Machine-learning estimates, not calculations

crystal  space group  system  theory  remark  result
baddeleyite (ZrO2)  -  Li interstitial beside B in place of one Zr atom  ML-HSE06  -  fixed-charge binding energy for B_Zr(+2) + Li_i(+1) → B_Zr–Li_i(+3) 0.8 eV
hexagonal GeO2  -  Al-on-Ge substitution directly beside the Si_Ge substitutional defect  ML-HSE06  -  fixed-charge binding energy (q = +1) 0.24 eV
zinc-blende GaAs  -  complex of Ba at a Ga site and the Ga vacancy  ML-HSE06  -  stabilization energy of the pair in Ba_Ga(-1) + v_Ga(-3) → Ba_Ga–v_Ga(-4) -0.13 eV
4H-SiC  -  F_C-Sn_C complex  ML-estimated HSE06  -  neutral complex dissociation energy 1.68 eV
silicon  -  one Li atom in an interstitial position directly beside substitutional Ti on the Si site  surrogate HSE06  -  equilibrium binding energy at the valence band's top 0.17 eV
β-Si3N4  -  substitutional In on the Si sublattice next to Si replacing a N atom  ML-HSE06  -  pair binding energy (In_Si(-1) + Si_N(+1) → In_Si–Si_N(0)) 0.75 eV
ferroelectric orthorhombic HfO2  -  C_Hf-H_i complex  estimated HSE06  -  charge-conserving binding energy for C_Hf(+1) + H_i(+1) → C_Hf–H_i(+2) 1.09 eV
hafnon, HfSiO4  -  vacancy-mediated S_O (V_O partner) with charge +1  estimated r2SCAN  -  kinetic barrier to long-range diffusion 3.39 eV
bixbyite Sc2O3  -  Si_O substitution next to interstitial nickel  estimated HSE06  shallow levels aren't counted  thermodynamic +4/+2 level above the valence band 2.58 eV
CdTe  F-43m  N interstitial in the +1 charge state, zinc-blende  estimated HSE06  -  activation energy for migration 0.98 eV
bulk 2H-WSe2  -  first-neighbour pair formed by Mg occupying one W site and substitutional Nb on the W site  ML-predicted HSE06  -  charge-conserving binding energy for Mg_W(-3) + Nb_W(-1) → Mg_W–Nb_W(-4) -1.33 eV
wurtzite GaN  P63mc  vacant Ga site directly beside Hf occupying one Ga site  ML-predicted HSE06  -  association energy for Hf_Ga(+1) + v_Ga(-2) → Hf_Ga–v_Ga(-1) 1.49 eV
Hf0.5Zr0.5O2 in hafnia's polar orthorhombic form, with Hf and Zr in alternate (001) planes  -  complex of boron substituting for hafnium and lithium in place of one hafnium atom  surrogate HSE06  -  pair binding energy (B_Hf(+1) + Li_Hf(0) → B_Hf–Li_Hf(+1)) 1.64 eV
α-Al2O3  -  W on Al's site next to a vacancy of O  ML-predicted HSE06  -  pair binding energy at total charge -2 2.57 eV
Ge  Fd-3m  interstitial Cr atom [+2], diamond-cubic  surrogate r2SCAN  -  hopping barrier for long-range diffusion 0.65 eV
bixbyite In2O3  -  Na on In's site next to Zr on In's site  ML-predicted HSE06  shallow levels aren't counted  CBM-referenced depth of ε(+2/+1) 2.54 eV
monoclinic Ga2O3  -  fluorine on the oxygen site paired with a K_i interstitial  ML-estimated HSE06  -  neutral binding energy -0.36 eV
B4 ZnO  -  nitrogen at an oxygen site next to a Zn_O substitution  ML-predicted HSE06  shallow levels aren't counted  transition level above valence band (+3/+1) 1.3 eV
diamond  -  Cr_C + V_C complex with charge -1  ML-predicted r2SCAN  -  migration enthalpy 7.77 eV
alpha-quartz SiO2  P3221  P on Si's site next to Te on O's site  ML-estimated HSE06  shallow levels aren't counted  CBM-referenced depth of ε(+1/-1) 2.35 eV
bixbyite Y2O3  -  single Cl interstitial as a nearest neighbour of a single Be atom replacing Y  estimated HSE06  -  binding energy (positive if they attract) (Be_Y(-1) + Cl_i(+1) → Be_Y–Cl_i(0)) 1.45 eV
wurtzite AlN  -  one Zr atom in place of a host Al atom adjacent to the O_N substitutional defect  surrogate HSE06  -  pair binding energy for a Fermi level at mid-gap -0.6 eV